These calculated values have been blurred a little, so none is exact

When a complex of a vacancy on the zinc site and a vacant zinc site in wurtzite ZnO [P63mc] is calculated with approximate HSE06 (remark: the host may rearrange around v_Zn–v_Zn(0)), the binding energy (positive if they attract) (v_Zn(0) + v_Zn(0) → v_Zn–v_Zn(0)) is 1.6 eV.
When the first-neighbour pair formed by a single Ti atom replacing Zr and a single Ge atom replacing Zr in monoclinic ZrO2 is calculated with approximate HSE06 (remark: the host may rearrange around Ge_Zr–Ti_Zr(+2)), the pair binding energy at total charge +2 is 0.61 eV.